According to ML-r²SCAN+U, Ba3LaV4O12 in P4/mmm has an intraband plasma frequency of 1.96 eV.
At the ML-r2SCAN meta-GGA level, LaTb3Y6Sc2In6 in P4/nmm shows an intraband plasma frequency of 1.87 eV.
At the ML-r2SCAN meta-GGA level, Zr5Zn4Al in P4/mmm shows an intraband plasma frequency of 2.66 eV.
At the ML-r2SCAN meta-GGA level, Ba2LiGe2 in F-43m shows an intraband plasma frequency of 2.00 eV.